Learned estimates of DFT results for materials that may not exist

ML-r2SCAN+rVV10 gives K$_{2}$OsBr$_{4}$F$_{2}$ in Pnma, no. 62 a predicted bandgap energy of 0.77 eV.
ML-r2SCAN+rVV10 predicts that cubic ZnFe$_{2}$O$_{4}$(100) on a trigonal BaMg$_{2}$Bi$_{2}$(0001) substrate (remark: this method failed a lab check) has a work of separation (WoS) of 1.89 J m-2.
ML-DFT-r2SCAN gives the RhGa/diamond(110) interface a specific interfacial energy of 4.25 J m-2.
ML-r2SCAN with HSE06 band edges gives Nb on Hf's site in HfTiO4 in I41/a (remark: further charges may be stable) a charge-state transition level (+/0) referenced to the VBM of 3.49 eV.
ML-r2SCAN with HSE06's shift predicts that amorphous Sb$_{0.43}$Se$_{0.34}$Te$_{0.23}$ (remark: a learned potential made the glass; this method failed a lab check) has a predicted Tauc bandgap E$_{g}$ of 0.90 eV.
ML-r2SCAN with HSE06 band edges gives a S vacancy defect in Ag$_{8}$SiS$_{6}$ in Pna2$_{1}$, no. 33 (at the defect's most favorable μ limit) (remark: further charges may be stable) a formation energy ΔE$_{f}$ with the Fermi level at the center of the bandgap of 0.94 eV.
ML-DFT-r2SCAN predicts that Ca$_{4}$Ag in I4/mmm, no. 139 has an unscreened plasma frequency of 4.11 eV.
ML-r2SCAN+rVV10 gives amorphous Ge-Te (40 at.% Te, balance Ge) (remark: a learned potential made the glass) a mass density (ρ) of 5.46 g/cm3.
ML-DFT-HSE06 gives Rb$_{2}$Mn$_{2}$Re$_{2}$Mo$_{3}$O$_{20}$ in Pm$\bar{3}$m, no. 221 a predicted bandgap energy of 2.41 eV.
ML-r2SCAN+rVV10 predicts that the (110) surface of La4Sb2AsS in P2/m has a surface energy per unit area of 0.94 J m-2.
ML-r2SCAN+rVV10 gives tetragonal W$_{5}$Si$_{3}$(110) on a tetragonal Cu$_{2}$CdSiTe$_{4}$(001) substrate (remark: this method failed a lab check) a work of separation (WoS) of 1.89 J m-2.
ML-DFT-r2SCAN gives Al$_{2}$O$_{3}$ with a crystalline Zr$_{3}$HfC$_{4}$ metal gate (remark: a learned potential made the glass; this method failed a lab check) an effective workfunction Φ$_{eff}$ of 4.50 eV.
ML-r2SCAN+rVV10 predicts that a stack of two AuBr$_{3}$ monolayers (remark: this method failed a lab check) has a reversible work of separation per unit interface area of 0.226 J m-2.
ML-r2SCAN+rVV10 predicts that amorphous Ge79Ca21 oxynitride with 51% N (remark: a learned potential made the glass) has an energy of formation from the elements of -1.22 eV/atom.
ML-r2SCAN+rVV10 predicts that Ti(0001) on SiC(110) (zinc blende structure) (remark: this method failed a lab check) has an interfacial cleavage energy of 4.58 J m-2.
ML-r2SCAN+rVV10 gives amorphous Sb36Ga9Se55 (remark: a learned potential made the glass) an energy of formation from the elements of -0.26 eV/atom.
ML-DFT-r2SCAN gives the TiRu/AlAs(001) interface a specific interfacial energy of 1.34 J m-2.
ML-r2SCAN+rVV10 with HSE06 band edges gives an antiperovskite Sr$_{3}$BiN(110)/hexagonal MoTe$_{2}$(0001) stack a ΔE$_{v}$ (Sr$_{3}$BiN relative to MoTe$_{2}$) of 1.02 eV.
ML-DFT-r2SCAN gives amorphous silicon zirconium boron oxynitride (Zr/(Si+Zr+B) = 0.22, B/(Si+Zr+B) = 0.08, N/(N+O) = 0.25) (remark: a learned potential made the glass) a static dielectric constant of 7.50.
ML-DFT-r2SCAN predicts that a (112) slab of LaMg$_{8}$In$_{7}$O$_{16}$ in C2/m, no. 12 has a surface energy per unit area of 0.74 J m-2.
ML-r2SCAN, quasi-harmonic to first order gives La$_{4}$MgGa$_{6}$Al$_{6}$ in Im$\bar{3}$m, no. 229 an average linear CTE at 300 K (r2SCAN) of 15.4 10⁻⁶/K.
ML-DFT-r2SCAN predicts that BaNiCu3 in R-3m has an unscreened plasma frequency of 3.19 eV.
ML-DFT-r2SCAN gives Pt$_{14}$CuTi in Cmmm, no. 65 an unscreened plasma frequency of 5.02 eV.
ML-DD-RSH-CAM predicts that a F vacancy defect in Mg$_{2}$HgF$_{6}$ in P$\bar{3}$1m, no. 162 (remark: further charges may be stable) has a charge-state transition level (+/0) referenced to the VBM of 6.77 eV.
ML-DFT-r2SCAN gives a (010) slab of La$_{4}$FeSi$_{3}$Ge$_{4}$S in Cm, no. 8 a vacuum work function of 3.62 eV.
ML-r2SCAN+rVV10 predicts that a (001) slab of CoTeBr in Pbca, no. 61 has an IP of 5.75 eV.
ML-RPBE gives a (211) slab of YNi$_{4}$H$_{2}$ in P4$_{2}$/mnm, no. 136 a H adsorption energy (RPBE) of -0.59 eV.
ML-r2SCAN+rVV10 gives a stack of two Al$_{2}$Si$_{4}$Te$_{11}$ monolayers (remark: this method failed a lab check) a reversible work of separation per unit interface area of 0.259 J m-2.
ML-DFT-r2SCAN gives a neutral La vacancy defect in LaCo$_{4}$SnGe$_{3}$Au in R3m, no. 160 (La-rich regime) a formation energy E$_{f}$ of 3.75 eV.
an ML model of a dielectric-dependent hybrid + SOC gives β-In0.25Ga1.75O3/β-Al0.75Ga1.25O3 on β-Ga2O3(−201) (remark: this method failed a lab check) a ΔE$_{v}$ (β-In$_{0.25}$Ga$_{1.75}$O$_{3}$ relative to β-Al$_{0.75}$Ga$_{1.25}$O$_{3}$) of 0.24 eV.
ML-DFT-r2SCAN gives Al and As on each other's sites in As20Al3P6 in Fm-3m (charge: 0) a formation energy of a pair of neighbouring anti-site defects of 0.78 eV.
ML-r2SCAN+rVV10 gives tetragonal Ti$_{4}$O$_{5}$(100) on an α-W(100) substrate (remark: this method failed a lab check) a work of separation (WoS) of 4.14 J m-2.